Machine-learning estimates, not calculations

Task: estimate the ML-HSE06 result for W_Ga-Ta_Ga in β-gallium oxide (space group C2/m) (remark: shallow levels aren't counted).
Answer: (0/+1) donor level below the conduction band 0.3 eV

Task: estimate the ML-HSE06 result for V_O-Sr_Ge in rutile germanium dioxide (space group P4_2/mnm) (remark: shallow levels aren't counted).
Answer: (−2/0) transition level below the conduction band 0.24 eV

Q: What does surrogate HSE06 give for Te_O-Si_Hf in ferroelectric orthorhombic hafnium oxide (remark: shallow levels aren't counted)?
A: The (+6/+8) transition level below the conduction band is 5.71 eV.

Q: What does ML-HSE06 give for Mn_Hf-Mg_Hf in ordered Hf0.5Zr0.5O2 (space group Pc) (chemically ordered alloy) (remark: shallow levels aren't counted)?
A: The (−1/0) acceptor level below the conduction band is 4.41 eV.

Task: estimate the surrogate HSE06 result for S_i-Co_i in 2H-molybdenum disulfide (space group P6_3/mmc) (remark: shallow levels aren't counted).
Answer: (−1/+1) transition level below the conduction band 0.4 eV